Estimates for ideal, clean interfaces

Compound, Functional, Separation work [J/m^2]
Pbcn W2C(111) on R-3m LiPb(10-11), ML-predicted r2SCAN+rVV10, 2.4
Ru(10-10) grown on MoN(10-10), ML-predicted r2SCAN+rVV10, 4.4